Properties predicted by machine learning (not first-principles results)

compound; space group; system; theory; remark; result
Ni(110) (Fm-3m) on an AgAlTe2(110) (I-42d) substrate; -; -; ML-r2SCAN+rVV10 with HSE06 band edges; this method failed a lab check; ΦBn 1.06 eV
CuGa2VN4; P2221; -; ML-r²SCAN; without LO-TO splitting; maximum zone-center phonon frequency (no LO-TO splitting) 814 cm^-1
monoclinic ScP5; P21/m, monoclinic; (011) facet, from the bulk band edges; ML-r²SCAN; -; ionisation energy 5.46 eV
Bi3RhSe6; R3m; -; ML-r2SCAN+rVV10; -; compression modulus 37.9 GPa
Ca3Ag4Ni7; C2/m; (201) surface; ML-r²SCAN; -; γ_surf 1.16 J m-2
cubic In3CuO6; Ia-3, cubic; -; ML-r²SCAN; -; effective mass (holes) 4.4 m₀
GaAs/Al0.4375Ga0.5625As on InAs(110); -; -; ML-HSE06+SOC; this method failed a lab check; VBO (GaAs − Al0.4375Ga0.5625As) 0.22 eV
CaO(100) (Fm-3m)/SiGe(110) (F-43m) heterojunction; -; -; ML-r2SCAN+rVV10 with HSE06 band edges; -; VBO (CaO − SiGe) -2.77 eV
AlSb(110) (F-43m)/BeSe(110) (F-43m) heterojunction; -; -; ML-r2SCAN+rVV10 with HSE06 band edges; -; VBO (AlSb − BeSe) 1.45 eV
monolayer MoTe2 supported on Sb(01-12); -; -; ML-r2SCAN+rVV10; -; ideal work of separation (unrelaxed) 0.37 J m-2
GeAs2Ir6O15; P21/c; (101) surface; ML-r2SCAN+rVV10; -; vacuum work function 5.50 eV
monoclinic TeO2; C2/c, monoclinic; Sn substitutional on Te (SnTe); ML-HSE; further charges may be stable; acceptor ionization energy (0/-) 1.93 eV
tetragonal ordered In0.875Ga0.125As; P-4, tetragonal; -; ML-r2SCAN+rVV10; -; κL (avg., isotopically pure, 300 K, r2SCAN-BTE) 17.1 W m-1 K-1
In0.0625Al0.1875Ga0.75Sb/In0.5Al0.5As on GaSb(001); -; -; ML-HSE06+SOC; this method failed a lab check; CBO (In0.5Al0.5As − In0.0625Al0.1875Ga0.75Sb) -0.44 eV
triclinic Mn4Na8O11; P1, triclinic; vacancy on the O sublattice (VO), in the growth that favours it most; ML-r2SCAN with HSE06 band edges; further charges may be stable; formation energy (EF = Eg/2) 0.88 eV
Ga in Cu at 850 K; -; -; ML-r²SCAN; -; free energy of grain boundary segregation -0.22 eV
triclinic C16H12NaN2O4; P-1, triclinic; -; ML-r2SCAN+rVV10 and HSE06; -; ε∞ 3.01
monoclinic KNpO11N3; C2, monoclinic; -; ML-r2SCAN and HSE06; -; low-frequency dielectric constant 4.66
Mo2C(110)–Cu3Au(111) interface; -; -; ML-r2SCAN+rVV10; this method failed a lab check; work of interfacial separation per unit area 3.26 J m-2
GaAs/AlSb on GaSb(001); -; -; ML-HSE06+SOC; this method failed a lab check; VBO (GaAs − AlSb) 0.16 eV
orthorhombic Ta3Y2La4; Immm, orthorhombic; (001) facet; an ML model of the study of adsorption in HSE06 (starting from r2SCAN's structures); -; HSE06 ΔE_ads(F) -2.88 eV
MoS2(0001) (P63/mmc)/La2O2S(01-11) (P-3m1); -; -; ML-r2SCAN+rVV10; this method failed a lab check; interface separation energy 0.40 J m-2
interface of Ge with In0.1875Al0.625Ga0.1875P (substrate: GaAs(110)); -; -; ML-HSE06+SOC; this method failed a lab check; CBO (In0.1875Al0.625Ga0.1875P − Ge) 0.03 eV
Sc2Sb/Si(111) interface; -; -; ML-r²SCAN; -; specific interfacial energy 0.22 J m-2